Within ML-r2SCAN with HSE06 band edges, Al replacing Ge (Al(Ge)) in Ge5Si11 in #1 (at the chemical potential limit most favorable to the defect) (remark: further charges may be stable) is found to have a defect formation energy E^f for a mid-gap Fermi level of 0.37 eV.
Within ML-r2SCAN with HSE06 band edges, Al on the Ra site (Al(Ra)) in RaAl2O4 in #14 (at the chemical potential limit most favorable to the defect) (remark: further charges may be stable) is found to have a defect formation energy E^f for a mid-gap Fermi level of 1.98 eV.
Within an ML model of the study of a defect (r2SCAN, against HSE06's band edges), H at an interstitial site (H(i)) in CuHgBe2AlTe5 in #21 (remark: further charges may be stable) is found to have a defect formation enthalpy at mid-gap EF under the growth conditions most favourable to the defect of 1.49 eV.
Al replacing Zn (Al(Zn)) in ZnSe in #216 (at the chemical potential limit most favorable to the defect) was studied in ML-r2SCAN with HSE06 band edges (remark: further charges may be stable), where its defect formation energy E^f for a mid-gap Fermi level equals -0.27 eV.
Within ML-r2SCAN with HSE06 band edges, La on Ca's site in CaZn(CO3)2 in R-3 (in the growth that favours it most) (remark: further charges may be stable) is found to have a defect formation energy E^f for a mid-gap Fermi level of 0.56 eV.
Br on Se's site in CdAlAsSe in R3m was studied in an ML model of the study of a defect (r2SCAN+rVV10, against HSE06's band edges, with one trapped carrier's self-interaction removed) (remark: further charges may be stable), where its defect formation enthalpy at mid-gap EF under the growth conditions most favourable to the defect equals 0.27 eV.
Sr replacing Ac (Sr(Ac)) in AcGa7O12 in #2 (at the chemical potential limit most favorable to the defect) was studied in ML-r2SCAN with HSE06 band edges (remark: further charges may be stable), where its defect formation energy E^f for a mid-gap Fermi level equals 0.81 eV.
Zr replacing Y (Zr(Y)) in Y3ONS2 in #12 (at the chemical potential limit most favorable to the defect) was studied in ML-r2SCAN with HSE06 band edges (remark: further charges may be stable), where its defect formation energy E^f for a mid-gap Fermi level equals -0.21 eV.
Pt replacing Zr (Pt(Zr)) in ZrO2 in #14 was studied in an ML model of the study of a defect (r2SCAN, against HSE06's band edges) (remark: further charges may be stable), where its defect formation enthalpy at mid-gap EF under the growth conditions most favourable to the defect equals 1.65 eV.
F replacing Se (F(Se)) in MgSe in #216 (at the chemical potential limit most favorable to the defect) was studied in ML-r2SCAN+rVV10 with HSE06 band edges (remark: further charges may be stable), where its defect formation energy E^f for a mid-gap Fermi level equals 0.98 eV.
Be at an interstitial site (Be(i)) in BiSbTe3 in #10 was studied in an ML model of the study of a defect (r2SCAN+rVV10, against HSE06's band edges) (remark: further charges may be stable), where its defect formation enthalpy at mid-gap EF under the growth conditions most favourable to the defect equals 1.24 eV.
Nb replacing Ti (Nb(Ti)) in Ti2Sn3O10 in #35 was studied in an ML model of the study of a defect (r2SCAN, against HSE06's band edges) (remark: further charges may be stable), where its defect formation enthalpy at mid-gap EF under the growth conditions most favourable to the defect equals -0.36 eV.
Interstitial Co in Ba3CeRe2N8 in P-3m1 was studied in an ML model of the study of a defect (r2SCAN, against HSE06's band edges) (remark: further charges may be stable), where its defect formation enthalpy at mid-gap EF under the growth conditions most favourable to the defect equals 1.57 eV.
Within ML-r2SCAN with HSE06 band edges, Sm replacing Sr (Sm(Sr)) in SrHfO3 in #148 (at the chemical potential limit most favorable to the defect) (remark: further charges may be stable) is found to have a defect formation energy E^f for a mid-gap Fermi level of -1.45 eV.
Within ML-r2SCAN with HSE06 band edges, Sb replacing Ge (Sb(Ge)) in GeO2 in #152 (at the chemical potential limit most favorable to the defect) (remark: further charges may be stable) is found to have a defect formation energy E^f for a mid-gap Fermi level of 0.59 eV.
Al replacing Zr (Al(Zr)) in BaZr2F10 in #15 (at the chemical potential limit most favorable to the defect) was studied in ML-r2SCAN with HSE06 band edges (remark: further charges may be stable), where its defect formation energy E^f for a mid-gap Fermi level equals 0.48 eV.
Within ML-r2SCAN+rVV10 with HSE06 band edges, Al replacing Zn (Al(Zn)) in La2MgZnTe5 in #36 (at the chemical potential limit most favorable to the defect) (remark: further charges may be stable) is found to have a defect formation energy E^f for a mid-gap Fermi level of -0.10 eV.
As on the S site (As(S)) in CdAl4As4S in #160 (at the chemical potential limit most favorable to the defect) was studied in ML-r2SCAN with HSE06 band edges (remark: further charges may be stable), where its defect formation energy E^f for a mid-gap Fermi level equals 0.27 eV.
Within ML-r2SCAN+rVV10 with HSE06 band edges, F replacing S (F(S)) in Al2Zn7Te3S7 in #8 (at the chemical potential limit most favorable to the defect) (remark: further charges may be stable) is found to have a defect formation energy E^f for a mid-gap Fermi level of 1.50 eV.
Within ML-r2SCAN+rVV10 with HSE06 band edges, H at an interstitial site (H(i)) in In7AlP8 in #216 (at the chemical potential limit most favorable to the defect) (remark: further charges may be stable) is found to have a defect formation energy E^f for a mid-gap Fermi level of 1.72 eV.
Within ML-r2SCAN with HSE06 band edges, Pm replacing Mg (Pm(Mg)) in Mg3V2O8 in #166 (at the chemical potential limit most favorable to the defect) (remark: further charges may be stable) is found to have a defect formation energy E^f for a mid-gap Fermi level of 0.91 eV.
F on the O site (F(O)) in HgWO3F2 in #11 (at the chemical potential limit most favorable to the defect) was studied in ML-r2SCAN with HSE06 band edges (remark: further charges may be stable), where its defect formation energy E^f for a mid-gap Fermi level equals -0.25 eV.
Within ML-r2SCAN+rVV10 with HSE06 band edges, Mn vacancy in MnFeS3 in P21/m (in the growth that favours it most) (remark: further charges may be stable) is found to have a defect formation energy E^f for a mid-gap Fermi level of 1.08 eV.
C replacing Sb (C(Sb)) in ScPdSb in #216 (at the chemical potential limit most favorable to the defect) was studied in ML-r2SCAN with HSE06 band edges (remark: further charges may be stable), where its defect formation energy E^f for a mid-gap Fermi level equals 4.15 eV.